According to ML-DFT (r2SCAN), ordered AlAs0.5P0.5 (space group P-4m2) has a second-order elastic constant C44 of 61 GPa.
According to ML-DFT (r2SCAN), InSbZn (space group Cmcm) has a Debye velocity of 1.8 km/s.
According to ML-DFT (r2SCAN), V3Sc4Sb2Se6 (space group R-3m) has a Fermi-level density of states g(E_F) in the presence of SOC of 0.25 per eV per atom.
At the ML-r²SCAN+rVV10 level, LiBa2CuN2 (space group P42/mnm) shows a light transmittance τ_v of a 10 nm layer of 63 %.